Q: What does ML-r2SCAN give for CaY4RhC5 (C2/m)?
A: The C33 is 160 GPa.

Task: estimate the ML-r2SCAN result for BaCoSn2 (Cmcm).
Answer: C33 85 GPa

Task: estimate the ML-r2SCAN result for BaPtCuZr5 (Imm2).
Answer: C33 113 GPa

Task: estimate the ML-r2SCAN result for Mg4Zr7Nb8Ir14Rh5 (P-6m2).
Answer: C33 325 GPa